Surrogate-model predictions

- lanthanum antimonide (100) [Fm-3m]/indium(101) [I4/mmm] interface: ML-estimated r²SCAN+rVV10 interface separation energy 0.9 J/m2
- germanium telluride (11-20) [R3m]/tin dioxide (101) [P4_2/mnm] interface: ML-estimated r²SCAN+rVV10 interface separation energy 0.8 J/m2
- Pd4Se(001) [P-42_1c]/tungsten trioxide (001) [P4/nmm] interface: ML-estimated r²SCAN+rVV10 (remark: this method failed a lab check: work of separation) interface separation energy 0.9 J/m2
- Pm-3m NdB6(111) on Fm-3m TiC(100): ML-estimated r²SCAN+rVV10 interface separation energy 1.9 J/m2